{"formula": "orthorhombic Sn2WO4 (tin tungsten oxide)", "sg": "Pnc2, orthorhombic", "case": "(001) facet", "xc": "ML-r2SCAN+rVV10", "specific surface energy [J/m2]": 0.4}
{"formula": "rhombohedral N4O", "sg": "R-3, rhombohedral", "case": "(10-11) facet", "xc": "ML-r2SCAN", "specific surface energy [J/m2]": 0.0}
{"formula": "LiSi8As3", "sg": "P21/m", "case": "(12-1) surface", "xc": "ML-r2SCAN+rVV10", "specific surface energy [J/m2]": 1.0}
{"formula": "CrV2P4", "sg": "C2/m", "case": "(100) surface", "xc": "ML-r2SCAN", "specific surface energy [J/m2]": 1.5}
{"formula": "orthorhombic Sc11Ge7C3", "sg": "Pmm2, orthorhombic", "case": "(100) facet", "xc": "ML-r2SCAN", "specific surface energy [J/m2]": 1.3}
{"formula": "Mo3O8", "sg": "Cmmm", "case": "(010) surface", "xc": "ML-r2SCAN", "specific surface energy [J/m2]": 0.4}
{"formula": "hexagonal Al-Ni compound Al3Ni", "sg": "P6_3/mmc, hexagonal", "case": "(30-31) facet", "xc": "ML-r2SCAN", "specific surface energy [J/m2]": 1.3}
{"formula": "monoclinic ordered In0.8Al0.2Sb", "sg": "P2/m, monoclinic", "case": "(100) facet", "xc": "ML-r2SCAN+rVV10", "specific surface energy [J/m2]": 0.5}
{"formula": "Sr2Ga2Si", "sg": "C2/c", "case": "(11-1) surface", "xc": "ML-r2SCAN", "specific surface energy [J/m2]": 0.7}
{"formula": "BaSrPH", "sg": "C2/m", "case": "(511) surface", "xc": "ML-r2SCAN+rVV10", "specific surface energy [J/m2]": 0.6}
{"formula": "cubic HgSiF6", "sg": "Fm-3m, cubic", "case": "(111) facet", "xc": "ML-r2SCAN", "specific surface energy [J/m2]": 0.3}
{"formula": "triclinic Mg13O7 (magnesium oxide)", "sg": "P-1, triclinic", "case": "(011) facet", "xc": "ML-r2SCAN+U", "specific surface energy [J/m2]": 0.8}
{"formula": "hexagonal ScTi3N2 (scandium titanium nitride)", "sg": "P6_3/mmc, hexagonal", "case": "(10-12) facet", "xc": "ML-r2SCAN", "specific surface energy [J/m2]": 2.0}
{"formula": "Fr3As2Cl9", "sg": "Pnma", "case": "(021) surface", "xc": "ML-r2SCAN+rVV10", "specific surface energy [J/m2]": 0.2}
{"formula": "Ca7H12I2", "sg": "P-6", "case": "(11-20) surface", "xc": "ML-r2SCAN", "specific surface energy [J/m2]": 0.6}
{"formula": "rhombohedral Ba-Mg-Al compound Ba2Mg2Al15", "sg": "R-3m, rhombohedral", "case": "(0001) facet", "xc": "ML-r2SCAN+rVV10", "specific surface energy [J/m2]": 0.8}
{"formula": "orthorhombic YTi3N2 (yttrium titanium nitride)", "sg": "Amm2, orthorhombic", "case": "(031) facet", "xc": "ML-r2SCAN", "specific surface energy [J/m2]": 1.8}
{"formula": "triclinic TaV2CoCuW", "sg": "P1, triclinic", "case": "(11-2) facet", "xc": "ML-r2SCAN", "specific surface energy [J/m2]": 2.8}
{"formula": "tetragonal RbKBa5Nb8O26", "sg": "P4/mmm, tetragonal", "case": "(001) facet", "xc": "ML-r2SCAN", "specific surface energy [J/m2]": 0.3}
{"formula": "monoclinic CaPbS3 (calcium lead sulfide)", "sg": "P2, monoclinic", "case": "(001) facet", "xc": "ML-r2SCAN", "specific surface energy [J/m2]": 0.3}
{"formula": "SnTe4As3", "sg": "R3m", "case": "(0001) surface", "xc": "ML-r2SCAN", "specific surface energy [J/m2]": 0.1}
{"formula": "monoclinic Cs2SrCaBr6 (cesium strontium calcium bromide)", "sg": "P2_1/c, monoclinic", "case": "(110) facet", "xc": "ML-r2SCAN", "specific surface energy [J/m2]": 0.2}
{"formula": "triclinic RuPdGe (ruthenium palladium germanide)", "sg": "P-1, triclinic", "case": "(112) facet", "xc": "ML-r2SCAN", "specific surface energy [J/m2]": 1.5}
{"formula": "orthorhombic In2ScN3 (indium scandium nitride)", "sg": "Cmc2_1, orthorhombic", "case": "(010) facet", "xc": "ML-r2SCAN+rVV10", "specific surface energy [J/m2]": 1.7}
{"formula": "Li7FeNi3GeO13", "sg": "P-1", "case": "(010) surface", "xc": "ML-r2SCAN+U", "specific surface energy [J/m2]": 1.0}
{"formula": "tetragonal Th3RuAsO5", "sg": "P4/nmm, tetragonal", "case": "(102) facet", "xc": "ML-r2SCAN", "specific surface energy [J/m2]": 1.2}
{"formula": "monoclinic ordered SnTe0.5Se0.5", "sg": "Pm, monoclinic", "case": "(110) facet", "xc": "ML-r2SCAN+rVV10", "specific surface energy [J/m2]": 0.3}
{"formula": "Zr3Bi2", "sg": "I4/mmm", "case": "(001) surface", "xc": "ML-r2SCAN", "specific surface energy [J/m2]": 0.2}
{"formula": "Sr2Mg2Sb2S", "sg": "R-3m", "case": "(01-15) surface", "xc": "ML-r2SCAN+rVV10", "specific surface energy [J/m2]": 0.6}
{"formula": "tetragonal Ag3MnS4 (silver manganese sulfide)", "sg": "I-42m, tetragonal", "case": "(102) facet", "xc": "ML-r2SCAN", "specific surface energy [J/m2]": 0.3}
{"formula": "rhombohedral Mn-Al compound Mn7Al", "sg": "R-3m, rhombohedral", "case": "(11-20) facet", "xc": "ML-r2SCAN+rVV10", "specific surface energy [J/m2]": 1.9}
{"formula": "orthorhombic CdFe2O4 (cadmium iron oxide)", "sg": "Pnma, orthorhombic", "case": "(302) facet", "xc": "ML-r2SCAN", "specific surface energy [J/m2]": 1.2}